README: all listed values are machine-learned estimates of what the stated method would give and should not be cited as calculations or measurements. Some random noise has been added.

In this work, the total vacancy-dopant binding energy for a vacant site bordered by two Te in substitutional positions in diamond cubic Si (Fd-3m) (remark: all defects neutral) at the ML-estimated HSE06 hybrid DFT level is 6.2 eV.
The ML-estimated HSE06 hybrid DFT functional places the binding energy (positive if they attract) (between neutral defects) for a Se substitutional on Ge neighboring a Cd substitutional on Ge in zinc-blende SiGe (long-range-ordered alloy) at 1.7 eV.
Density functional theory with ML-estimated HSE06 hybrid DFT puts the sequential binding energy (energy with which the preformed neutral cluster holds one further neutral interstitial) for diamond cubic Si (Fd-3m) containing vanadium at an interstitial site attached to a vacancy with four C on neighbouring lattice sites at 3.22 eV.
In this work, the E_b (positive = bound) for neutral defects for the (Ni_i + Si_Ge) complex in diamond-cubic Ge (Fd-3m, No. 227) at the ML-estimated HSE06 hybrid DFT level is about 0.4 eV.
ML-estimated HSE06 hybrid DFT puts the attachment energy (one extra neutral interstitial joining a neutral cluster, positive if bound) for the complex formed when a single Ag interstitial joins the B2V cluster in diamond-cubic Ge (Fd-3m) at 3.70 eV.
Property: sequential binding energy (energy with which the preformed neutral cluster holds one further neutral interstitial); system: a monovacancy with three Be substituted in its first shell in Si after capturing an extra Ru atom between lattice sites; ML-estimated HSE06 hybrid DFT value: about 2.8 eV.
Checked the ML-estimated HSE06 hybrid DFT trapping energy (energy released when the neutral cluster binds one more neutral interstitial) for a single O interstitial bound to a vacancy decorated with three Se on adjacent substitutional sites in diamond-cubic Ge and got about 0.5 eV.
For reference, the ML-estimated HSE06 hybrid DFT association energy (isolated defects minus complex) for neutral defects for a Be–Sb defect pair (Be_Ge–Sb_Si) in zinc-blende SiGe (F-43m, No. 216, atomically ordered alloy) is 1.88 eV.
For a cluster of two P and two B substituted next to a vacancy in diamond-cubic Ge (Fd-3m), the total binding energy (energy released on assembling the neutral cluster from isolated neutral defects) at the ML-estimated HSE06 hybrid DFT level of theory is 3.24 eV.
Here the binding energy E_b for neutral defects (positive = bound) for a substitutional Co impurity at the Ge site adjacent to a F interstitial in zinc-blende SiGe (#216, ordered alloy) is given by ML-estimated HSE06 hybrid DFT as 0.93 eV.
